Estimated by a model fitted to DFT

Crystal  Functional  Work of separation [J/m²]
CuAlS2(101) [I-42d] on top of CaPtF6(01-12) [R-3]  surrogate r²SCAN+rVV10  0.89